ML-r²SCAN gives Sn5Al6 (space group P42/nmc) a modulus of rigidity of 24.2 GPa.

an ML model of a dielectric-dependent hybrid+SOC predicts that β-AlGaO3/β-Al0.25In0.25Ga1.5O3 on β-In0.25Ga1.75O3(−201) (remark: this method failed a lab check) has a CBM of β-Al0.25In0.25Ga1.5O3 relative to β-AlGaO3 of -0.65 eV.

ML-r²SCAN gives CaBiAsP2Rh4 (space group F-43m) a modulus of rigidity of 33.9 GPa.

ML-r²SCAN predicts that Ra2EuReO6 (space group P3m1) has a modulus of rigidity of 49 GPa.

ML-r²SCAN gives a crystalline W3Lu electrode on a-HfO2, interfacial oxygen 2 nm⁻² (remark: a learned potential made the glass) an unrelaxed work of adhesion of 3.78 J/m².

ML-r²SCAN+rVV10 gives Ir(001) deposited on CrB-type NbB(010) (remark: this method failed a lab check) a W_sep of 5.84 J/m².

ML-r²SCAN+U and HSE06 gives Na3V3O8 (space group C2/c) a static dielectric constant κ of 9.9.

ML-r²SCAN gives the (1 0 1) MnFeIr2 surface (space group P4/mmm) a work function of 4.47 eV.

ML-r²SCAN+rVV10 predicts that LiGdTe2 (space group R-3m) has a hole effective mass of 0.60 m_0.

ML-r²SCAN gives La2Mg4Zn6Cu2Ag7 (space group Pm) a formation enthalpy of -0.19 eV per atom.

ML-r²SCAN predicts that the (3 1 0) CaLa8Pt4 surface (space group I4/m) has a work function of 2.78 eV.

ML-r²SCAN+rVV10 predicts that monolayer WSSe (S side down) contacted by Ag(111) has a rigid work of separation of 0.65 J/m².